formula; symmetry; functional; resistivity times mean free path [×10⁻¹⁶ Ω m²]
MgIn2CuPd4; I4/mmm; ML-r2SCAN meta-GGA; 10
Bi2Nb4Si; I4/mcm; ML-r2SCAN meta-GGA; 20
Au9MgPdYb25; F-43m; ML-r2SCAN meta-GGA; 41
Co2SnY2; Cmmm; ML-r2SCAN meta-GGA; 22
Fe5Ga5Sc6; Pnma; ML-r2SCAN meta-GGA; 36
AlGe2In2Ir5Mg3; R3m; ML-r2SCAN meta-GGA; 17
Co16Ni7Pd5Pt35Rh; Fmmm; ML-r2SCAN meta-GGA; 11
AuBiSb; C2; ML-r²SCAN+rVV10; 21
Ir2Al2Zr; P-3m1; ML-r2SCAN meta-GGA; 10
NiPd6Zn2; Fmmm; ML-r2SCAN meta-GGA; 12
ordered YTi3Al0.25Ga0.75Pd2; P-3m1; ML-r2SCAN meta-GGA; 31
IrNiRh6; P4/mmm; ML-r2SCAN meta-GGA; 7
Al2MgRu9; P-62m; ML-r2SCAN meta-GGA; 11
Ba2Pd5Si2Sn; P4/mbm; ML-r2SCAN meta-GGA; 19
Lu2Ni2Rh10Sr8Zn3; F-43m; ML-r2SCAN meta-GGA; 25
AuFeHfTl; I4/m; ML-r2SCAN meta-GGA; 18